ML estimates for known or invented materials (not first-principles results):

| Crystal | Space group | System | Functional | Remark | Result |
|---|---|---|---|---|---|
| Mg3Be4Te7 | C2 | - | ML-r²SCAN+rVV10 and r²SCAN | - | longitudinal g$_{max}$ 17 mV m/N |
| Na$_3$CuH$_5$ | P4/mbm | - | ML-r2SCAN | - | electron DOS effective mass 2.06 m₀ |
| Sc$_2$Sn$_2$O$_7$ | Fd$\bar{3}$m | Sc monovacancy, in the growth regime where the defect forms most readily | ML-r²SCAN with HSE06 band edges | further charges may be stable | defect formation energy of the +2 charge state for E$_F$ at the valence band edge 3.77 eV |
| La3Bi2Sb | Immm | - | ML-r²SCAN+rVV10 | - | reflectance at 633 nm 36.9 % |
| HfLiPd | P6$_3$/mmc | - | ML-r2SCAN | - | volume-specific absorption cross-section σ$_{abs}$/V of a small sphere in H₂O (400–700 nm) 19.8 μm²/μm³ |
| In$_2$TiO$_5$ (001) | Pnma | - | ML-r2SCAN | - | filled surface-state level above E$_v$ 0.504 eV |
| Cs4Pb9 | Fddd | - | ML-r2SCAN | - | splitting of the top two valence bands 0.116 eV |
| La$_2$InGaO$_6$ | P2$_1$/c | - | ML-r2SCAN | - | energy of the next conduction band above the lowest one 0.88 eV |
| TaCuSbO6 | C2/c | - | ML-r2SCAN | - | energy separation to the next valence band of the same spin 0.004 eV |
| B-doped Nb$_2$O$_5$ glass (6 cation % B) | - | - | ML-r²SCAN+rVV10 | a learned potential made the glass | mean cationic coordination number ⟨CN⟩ 5.40 |
| HfZr2Nb2Ga6 | I4/mmm | - | ML-r2SCAN | - | imaginary part of the interband dielectric function at 1.5 eV 23.7 |
| Al3ZrPt8 | R3m | - | ML-r2SCAN | - | ρ$_{0λ}$ along the best axis 17.9 ×10⁻¹⁶ Ω m² |
| Tl$_2$O | P6$_3$/mmc | - | ML-r²SCAN+SOC | - | spin-splitting parameter α of the valence band 0.0000 eV Å |
| ScAl3In2Ag6Se6S6 | P21 | - | ML-r2SCAN | - | highest longitudinal piezoelectric charge constant d 8.6 pC/N |
| CaMnO(BO$_3$) | Pnma | - | ML-r²SCAN+U | - | energy separation to the next conduction band of the same spin 0.02 eV |
| La2TbTiO6 | C2 | at 300 K | ML-r²SCAN+U | - | median heat-carrier speed 2.78 km/s |
| Lu2Zr24O51 | Pmm2 | - | ML-r²SCAN+SOC | - | energy separation of the spin-split conduction bands 0.0 meV |
| Ag$_2$GaYTe$_4$ | I$\bar{4}$ | - | ML-r²SCAN+rVV10 and r²SCAN | - | highest longitudinal piezoelectric charge constant d 5.7 pC/N |
| La$_2$Se$_5$O$_{13}$ | P$\bar{1}$ | - | ML-r²SCAN+SOC | - | spin-splitting energy ΔE (VB) 0.00 meV |
| CrGePtAu | P312 | - | ML-r2SCAN | - | density of states at the Fermi level 0.336 per eV per atom |
| LaPt$_5$Rh$_2$ | Immm | - | ML-r2SCAN | - | v$_m$ 2.34 km/s |
| Ca$_4$LaRu$_3$Zr$_{12}$ | C2/m | - | ML-r2SCAN | - | ρ$_{0λ}$ along the best axis 18.0 ×10⁻¹⁶ Ω m² |
| YPd$_2$Zn$_5$ | Immm | - | ML-r2SCAN | - | shear sound velocity 1.70 km/s |